# Output of a DFT surrogate for materials that may not exist (not calculations)

| compound | theory | interfacial energy per unit area (γ_int) [J m⁻²] |
|---|---|---|
| WRh3 on top of β-Ga2O3 (010) | ML-DFT (r2SCAN) | 2.23 |
| Nb6C5 on top of GaSb (110) | ML-DFT (r2SCAN) | 1.23 |
| PtGe on top of GaAs (110) | ML-DFT (r2SCAN) | 0.75 |
| Hf2Si on top of InAs (110) | ML-DFT (r2SCAN) | 0.62 |
| LaIr2 on top of Ga2AsP (001) | ML-DFT (r2SCAN) | 0.06 |
| MoN on top of 3C-SiC (110) | ML-DFT (r2SCAN) | -2.05 |
| AuSn on ZnTe(110) | ML-DFT (r2SCAN) | 0.63 |
| HfSi on top of BeTe (001) | ML-DFT (r2SCAN) | 1.17 |